Estimates for ideal, clean interfaces

surrogate r2SCAN+rVV10 run on tetragonal TiAl(110) with a cubic HoTl(100) overlayer finished: work of separation = 2.61 J/m²